About these data: all values are estimated by a machine-learned model of the named method and are neither calculated nor measured. Some random noise has been added.

With ML-predicted HSE06, the vacancy-dopant cluster binding energy (amount by which the neutral cluster lies below all its isolated neutral parts) for a cluster of three Bi and one P substituted next to a vacancy in Ge is 6.5 eV.
If ML-predicted HSE06 is used for an extra Pd atom between lattice sites adjacent to Re substituting for Si in Si (Fd-3m), the resulting pair dissociation energy (energy needed to split the neutral pair into isolated neutral defects) is about 2.2 eV.
Estimated association energy (energy released on pairing, with all species neutral) for one Pd atom in place of a host Si atom next to Ba on a host lattice site in Si (Fd-3m) (ML-predicted HSE06): 1.7 eV.
Density functional theory with ML-predicted HSE06 puts the stepwise interstitial binding energy for the defect in silicon made by adding the Cu_i defect to a vacancy whose nearest neighbours include four B (remark: all defects neutral) at about 1.9 eV.
The predicted pair binding strength (energy by which the neutral pair lies below its separate neutral constituents) for a complex of one Sc atom in an interstitial position and an interstitial Pd atom at nearest-neighbour separation in SiGe (F-43m), using ML-predicted HSE06, is 1.0 eV.
At the ML-predicted HSE06 level, the defect-pair binding energy (all species neutral, positive for attraction) for one Be atom in place of a host Si atom as a nearest neighbour of Pd at a site normally held by Si in SiGe, ordered as zinc blende (the real alloy is random) is about 0.2 eV.
This section concerns substitutional Y on the Si site next to an interstitial Cr atom in SiGe, whose neutral-state binding energy in ML-predicted HSE06 is 1.9 eV.
The value we adopt for the ML-predicted HSE06 binding energy (drop in energy from two distant neutral defects to one neutral pair) of Sc at an interstitial site immediately neighbouring an extra Na atom between lattice sites in SiGe, ordered as zinc blende (the real alloy is random) is 0.92 eV.
The entry for an extra C atom between lattice sites as a nearest neighbour of Mg on a host lattice site in Si (Fd-3m) records the ML-predicted HSE06 neutral-pair binding energy as 2.40 eV.
Going by ML-predicted HSE06, the total binding energy (energy released on assembling the neutral cluster from isolated neutral defects) for the vacancy-centred InSe3V cluster in germanium should be about 6.9 eV.
